Machine-learning estimates for materials that may not exist:

When P incorporated on the Ge sublattice in Ag2GeO3 (space group #19) is calculated with ML-hybrid DFT (HSE06) (remark: further charges may be stable), the transition level above valence band (+1/0) is 1.27 eV.